## K₂Cu(SnO₃)₂ (Fdd2)
ML-DFT (r2SCAN) results
electron band mass: 5 m0

## amorphous La48Si43Ti9 oxide
ML-DFT (r2SCAN) results
remark: a learned potential made the glass
estimated energy gap including band tails: 3.8 eV

## a-Y₀.₇Hf₀.₃O₁.₆₅/WSe₂ monolayer
ML-r²SCAN with hybrid band edges results
remark: a learned potential made the glass; this method failed a lab check
conduction band discontinuity (Y₀.₇Hf₀.₃O₁.₆₅ relative to WSe₂): 2.6 eV

## cubic TiRu(100) on top of tetragonal MgGeAs₂(110)
ML-r²SCAN+rVV10 results
remark: this method failed a lab check
work of separation W_sep: 3.3 J m-2

## orthorhombic MgGeN₂(010)/orthorhombic Si₂N₂O(110) heterojunction
ML-r²SCAN+rVV10 with HSE06 band edges results
valence band discontinuity ΔE_v (positive if higher in MgGeN₂): 0.8 eV

## cubic GaAs(110) on top of rhombohedral SbI₃(101̄1)
ML-r²SCAN+rVV10 results
remark: this method failed a lab check
work of separation W_sep: 0.4 J m-2

## Li₃ErAl₃Ir₄ (Pm)
ML-DFT (r2SCAN) results
bare plasma frequency ω_pl: 3.9 eV

## Pb(111)/CaTiO₃(001) interface
ML-r²SCAN+rVV10 with HSE06 band edges results
φ_Bn: 0.3 eV